{"formula": "zirconium in aluminum at 750 K", "xc": "ML-r²SCAN", "free energy of segregation to grain boundaries [eV]": -0.4}
{"formula": "niobium in tungsten at 900 K", "xc": "ML-r²SCAN", "free energy of segregation to grain boundaries [eV]": -0.3}
{"formula": "Ba in Ag at 800 K", "xc": "ML-r²SCAN", "free energy of segregation to grain boundaries [eV]": -1.3}
{"formula": "Zr in Ir at 650 K", "xc": "ML-r²SCAN", "free energy of segregation to grain boundaries [eV]": -0.8}
{"formula": "potassium in ruthenium at 600 K", "xc": "ML-r²SCAN", "free energy of segregation to grain boundaries [eV]": -1.7}
{"formula": "antimony in tantalum at 850 K", "xc": "ML-r²SCAN", "free energy of segregation to grain boundaries [eV]": -0.7}
{"formula": "zirconium in titanium at 600 K", "xc": "ML-r²SCAN", "free energy of segregation to grain boundaries [eV]": -0.2}
{"formula": "yttrium in cobalt at 650 K", "xc": "ML-r²SCAN", "free energy of segregation to grain boundaries [eV]": -1.5}
{"formula": "ruthenium in iridium at 600 K", "xc": "ML-r²SCAN", "free energy of segregation to grain boundaries [eV]": -0.1}
{"formula": "rhodium in copper at 700 K", "xc": "ML-r²SCAN", "free energy of segregation to grain boundaries [eV]": -0.1}
{"formula": "lithium in tantalum at 900 K", "xc": "ML-r²SCAN", "free energy of segregation to grain boundaries [eV]": -0.9}
{"formula": "nitrogen in nickel at 700 K", "xc": "ML-r²SCAN", "free energy of segregation to grain boundaries [eV]": -0.8}